Estimates for ideal, clean interfaces

At the estimated r2SCAN+rVV10 level, the Zr (0001)/baddeleyite-type HfO2 (111) interface (remark: this method failed a lab check: a work of adhesion's change between two substrates) shows a work of separation of 2.12 J/m².